Estimates, from a fitted model

# ML-estimated direct band gap [eV]; ML-estimated Young's modulus [GPa]; ML-estimated highest phonon frequency [cm⁻¹]; ML-estimated formation enthalpy per atom [eV/at.]
NiK2C2 (P-3m1, #164) 2.03 40.3 1821 0.02
Rb5Tm3Cl2O14 5.23 66 932 -2.00
ZnAl0.7Ga1.3O4 5.54 244 729 -2.50
SbSe2 1.29 35.4 254 -0.21
Al0.08Ga0.92SBr 3.86 29.0 484 -1.04
Cs2RbAuBr5.72I0.28 1.78 14.9 229 -1.31
LiCl0.78Br0.22 7.86 47.6 233 -2.05
NaMnGe2 0.68 66 297 -0.16
ZnN 1.90 169 697 0.10
RhSI 1.24 52 397 -0.43
Mo2Y3Cs7Se6S8 1.99 31.1 462 -1.51
Cs2AgBiBr1.5I4.5 2.06 21.0 158 -1.04
InCuSiSe4 2.05 54 419 -0.56
ZrO3 4.99 176 971 -2.89
WYN3 2.52 144 957 -1.06
Mg6Si3Sb2Se15 2.49 47.7 480 -0.91
SnCd3Ti4Sr4O13 2.86 136 689 -2.72
Al1.16Ga0.84O3 7.02 334 779 -2.97
Cs2SiS3 (Cmc21, #36) 4.15 17.8 629 -1.39
Si2Se3O 3.71 32.2 943 -1.12
Ba0.63Cd0.37TiO3 (Pm-3m, #221) 3.71 205 722 -3.11
RhP3Sb3 0.54 130 392 -0.27
(CH3NH3)3Sc2O9 5.96 34.4 3363 -1.09
ZrI2O3 2.48 52 729 -1.94